Calculated results with some random noise added

Compound  Symmetry  Case  Theory  Result
alpha-quartz SiO₂  -  N-on-O substitution neighboring a Hf-on-Si substitution  approximate HSE06 hybrid DFT  E_bind ((Hf_Si-N_O)²⁺ formed from Hf_Si⁰ + N_O¹⁺ + h⁺, positive = bound) 1.97 eV
monoclinic HfO₂  P2₁/c  H in an interstitial position neighboring a Zr-on-Hf substitution  approximate HSE06 hybrid DFT  E_bind (Fermi energy at mid-gap, positive = bound) -0.16 eV